Q: What does ML-DFT (r2SCAN) give for ThSc2H6 [Fm-3m]?
A: The intrinsic resistivity at 300 K is 21.9 μΩ-cm.

Task: estimate the ML-r2SCAN+rVV10 result for a-Te85B8Si7 (remark: a learned potential made the glass).
Answer: ΔEf 0.07 eV atom⁻¹